| Compound | Theory | Remark | Energy of formation (E_form) [eV per atom] |
|---|---|---|---|
| amorphous Ga0.14Ge0.34Te0.32S0.2 | ML-r²SCAN+D3 | a learned potential made the glass | -0.15 |
| amorphous Si82Ti18 oxide | ML-r2SCAN meta-GGA | a learned potential made the glass | -2.94 |
| amorphous Ge41Ga15S36Se8 | ML-r²SCAN+D3 | a learned potential made the glass | -0.24 |
| amorphous Si0.51Mg0.3Al0.19O1.6 | ML-r2SCAN meta-GGA | a learned potential made the glass | -2.96 |
| amorphous Sb23Ge7Si7Te63 | ML-r²SCAN+D3 | a learned potential made the glass | 0.02 |
| amorphous Si0.48Mg0.28Y0.24O1.6 | ML-r2SCAN meta-GGA | a learned potential made the glass | -3.16 |
| amorphous Al0.67Mg0.33O1.34 | ML-r2SCAN meta-GGA | a learned potential made the glass | -3.03 |
| amorphous Sc0.59Ga0.41O1.5 | ML-r2SCAN meta-GGA | a learned potential made the glass | -2.98 |
| amorphous As7Ge2Se91 | ML-r²SCAN+D3 | a learned potential made the glass | 0.06 |
| amorphous As47Sr43La10 oxynitride with 37% N | ML-r2SCAN meta-GGA | a learned potential made the glass | -2.00 |
| amorphous Mg0.63Al0.23Si0.14O1.26 | ML-r2SCAN meta-GGA | a learned potential made the glass | -2.92 |
| amorphous Ge0.06As0.27Se0.67 | ML-r²SCAN+D3 | a learned potential made the glass | -0.04 |
| amorphous Y0.47Al0.35Ta0.14Ti0.04O1.66 | ML-r2SCAN meta-GGA | a learned potential made the glass | -3.40 |
| amorphous aluminum silicon oxynitride (Si/(Al+Si) = 0.5, N/(N+O) = 0.37) | ML-r2SCAN meta-GGA | a learned potential made the glass | -2.25 |
| amorphous Si71Cl22Al7 oxynitride with 14% N | ML-r2SCAN meta-GGA | a learned potential made the glass | -2.53 |
| amorphous aluminum silicon lanthanum oxynitride (Si/(Al+Si+La) = 0.24, La/(Al+Si+La) = 0.04, N/(N+O) = 0.15) | ML-r2SCAN meta-GGA | a learned potential made the glass | -2.78 |
| amorphous silicon titanium strontium oxynitride (Ti/(Si+Ti+Sr) = 0.4, Sr/(Si+Ti+Sr) = 0.17, N/(N+O) = 0.15) | ML-r2SCAN meta-GGA | a learned potential made the glass | -2.77 |
| amorphous Mg0.16Ge0.18Se0.66 | ML-r²SCAN+D3 | a learned potential made the glass | -0.44 |
| amorphous Si33Te67 | ML-r²SCAN+D3 | a learned potential made the glass | 0.01 |
| amorphous silicon yttrium lanthanum oxynitride (Y/(Si+Y+La) = 0.2, La/(Si+Y+La) = 0.05, N/(N+O) = 0.3) | ML-r2SCAN meta-GGA | a learned potential made the glass | -2.51 |
| amorphous Ge0.06As0.3Te0.64 | ML-r²SCAN+D3 | a learned potential made the glass | 0.11 |
| amorphous Ge25Te67Se8 | ML-r²SCAN+D3 | a learned potential made the glass | 0.05 |
| amorphous silicon magnesium oxynitride (Mg/(Si+Mg) = 0.19, N/(N+O) = 0.21) | ML-r2SCAN meta-GGA | a learned potential made the glass | -2.46 |
| amorphous Ga0.07As0.46Sb0.15S0.32 | ML-r²SCAN+D3 | a learned potential made the glass | -0.09 |
| amorphous Si39Mg35La26 oxide | ML-r2SCAN meta-GGA | a learned potential made the glass | -3.18 |
| amorphous La80Au20 oxynitride with 27% N | ML-r2SCAN meta-GGA | a learned potential made the glass | -2.37 |
| amorphous Al0.34Sr0.33Si0.33O1.5 | ML-r2SCAN meta-GGA | a learned potential made the glass | -3.17 |
| amorphous As0.31Sb0.15Se0.42S0.12 | ML-r²SCAN+D3 | a learned potential made the glass | -0.07 |
| amorphous Ge38Sb7Se40Te15 | ML-r²SCAN+D3 | a learned potential made the glass | -0.09 |
| amorphous Ge0.53Si0.16Te0.31 | ML-r²SCAN+D3 | a learned potential made the glass | 0.04 |
| amorphous Si0.84Mg0.16O1.84 | ML-r2SCAN meta-GGA | a learned potential made the glass | -2.91 |
| amorphous As40Sb6S54 | ML-r²SCAN+D3 | a learned potential made the glass | -0.07 |